Surrogate-model predictions

wurtzite AlN, substitutional Re on the Al site and Al at an interstitial site side by side
functional: ML-predicted HSE06
remark: shallow levels aren't counted
-1/-2 level below the conduction band minimum: 0.11 eV

hafnon (HfSiO4), Zn at a site normally held by Hf immediately neighbouring Ta occupying one Si site
functional: ML-estimated HSE06
remark: shallow levels aren't counted
distance of the -1/-2 level below the conduction band: 0.93 eV